Machine-learning estimates, not calculations

| crystal | symmetry | case | functional | binding energy (positive if they attract) (Fermi level at the host's own trapped hole's level) [eV] |
|---|---|---|---|---|
| polar orthorhombic HfO2 | Pca21 | Br substitutional on O complexed with an interstitial Cu atom | estimated HSE06 | -1.04 |